Machine-learning estimates, not calculations

film of hexagonal TiB2(0001) on hexagonal perovskite Ba5Ta4O15(0001) by estimated r2SCAN+rVV10 (remark: this method failed a lab check: work of separation) -> work of separation 0.85 J/m²
film of rhombohedral SnSb2Te4(0001) on rhombohedral RbLaS2(10-11) by estimated r2SCAN+rVV10 -> work of separation 0.25 J/m²
film of tetragonal Nb5Se4(100) on cubic Rb2SnCl6(100) by estimated r2SCAN+rVV10 (remark: this method failed a lab check: work of separation) -> work of separation 0.18 J/m²
Pm-3m LaMg(100) on P63/mmc Ta2AlC(0001) by estimated r2SCAN+rVV10 -> work of separation 2.87 J/m²
Cu(111)/rock salt-type ZrC(110) interface by estimated r2SCAN+rVV10 (remark: this method has passed no lab check, and failed one on pairs that react) -> work of separation 3.37 J/m²
film of cubic ThN(110) on cubic BN(110) by estimated r2SCAN+rVV10 (remark: this method failed a lab check: work of separation) -> work of separation 2.09 J/m²
film of α-Al(100) on orthorhombic CoAsS(010) by estimated r2SCAN+rVV10 (remark: this method failed a lab check: work of separation) -> work of separation 1.56 J/m²
Nb(110) on MgWO4(010) (wolframite structure) by estimated r2SCAN+rVV10 (remark: this method failed a lab check: a work of adhesion's change between two substrates) -> work of separation 1.67 J/m²